Properties predicted by machine learning for known or invented materials:

We ran ML-r2SCAN+rVV10 on bilayer CrNiSe4 (remark: this method failed a lab check) and found that its work of separation is 0.430 J/m². When YSiTaOxNy glass (Y:Si:Ta = 59:35:6, O:N = 60:40) is calculated with ML-r²SCAN (remark: a learned potential made the glass), the formation energy is -2.64 eV/atom. We ran ML-HSE on Co on Sb's site in RaSb2B2O7 (R32) (remark: further charges may be stable) and found that its transition level above valence band (+1/0) is 0.01 eV. When As incorporated on the Ge sublattice in olivine magnesium orthogermanate is calculated with ML-r2SCAN with HSE06 band edges (remark: further charges may be stable), the transition level above valence band (+1/0) is 4.01 eV. We ran ML-r2SCAN+rVV10 with HSE06 band edges on monolayer ZrS3 on VS2 (remark: this method failed a lab check) and found that its electron barrier is 0.95 eV. When orthorhombic LaInO3 (110) deposited on cubic SiGe (110) is calculated with ML-r2SCAN+rVV10 with HSE06 band edges, the valence offset (film less substrate) is -3.04 eV. We ran ML-HSE06 + spin-orbit coupling on In0.25Al0.75Sb/In0.75Ga0.25P0.375Sb0.625 on ZnTe(001) (remark: this method failed a lab check) and found that its hole barrier from the first layer into the second is -0.04 eV. When a neutral missing Br atom in CaMo4Zr2Br12 (No. 1) (Br-rich limit) is calculated with ML-r2SCAN+rVV10, the defect formation energy is 3.39 eV.